| Compound | Symmetry | Case | Method | Remark | Result |
|---|---|---|---|---|---|
| CuTi2O5 | No. 12 | - | ML-r2SCAN+U | - | effective mass of electrons 5.0 m_0 |
| K2LaTi2F13 | Amm2 | (122) surface, from the bulk band edges | ML-r2SCAN | - | E_vac − E_VBM 9.43 eV |
| junction between Al0.3125Ga0.6875As0.0625Sb0.9375 and InP0.5625Sb0.4375 grown on GaSb(001) | - | - | ML-HSE06 with spin–orbit coupling | this method failed a lab check | conduction band offset of InP0.5625Sb0.4375 with respect to Al0.3125Ga0.6875As0.0625Sb0.9375 -0.63 eV |
| B2Si2ON4(001) surface | No. 4 | - | ML-PBEsol | - | γ_surf 1.20 J/m2 |
| junction between In0.125Al0.875As0.9375Sb0.0625 and In0.5Ga0.5As grown on GaP(001) | - | - | ML-HSE06 with spin–orbit coupling | this method failed a lab check | conduction band offset of In0.5Ga0.5As with respect to In0.125Al0.875As0.9375Sb0.0625 -0.06 eV |
| cubic Mg2Sn(111) on top of monoclinic ZrSe3(001) | - | - | ML-r2SCAN+rVV10 with HSE06 band edges | - | valence band offset of Mg2Sn with respect to ZrSe3 0.70 eV |
| junction between LaGaO3 and AgTaO3 grown on La0.5Y0.5ScO3(001) | - | - | an ML model of a dielectric-dependent hybrid with spin–orbit coupling | this method failed a lab check | valence band offset of LaGaO3 with respect to AgTaO3 -0.60 eV |
| Cs2CuAs2O7 | No. 15 | - | ML-r2SCAN | - | effective mass of electrons 22.3 m_0 |
| CaUSi2O7(111) surface | No. 5 | from the bulk band edges | ML-r2SCAN+U | - | E_vac − E_VBM 4.99 eV |
| orthorhombic AlGaN2(010) [wurtzite (10-10)] on top of rhombohedral SmSI(0001) | - | - | ML-r2SCAN+rVV10 with HSE06 band edges | 4f levels left out | valence band offset of AlGaN2 with respect to SmSI 0.09 eV |
| Ag2Sn21PtAu15 | No. 12 | - | ML-r2SCAN+rVV10 | - | plasma energy ħω_p 4.65 eV |
| Y4MgS7 | No. 8 | - | ML-HSE06, on the structure from r2SCAN+rVV10 | - | ε∞ (HSE06) 6.07 |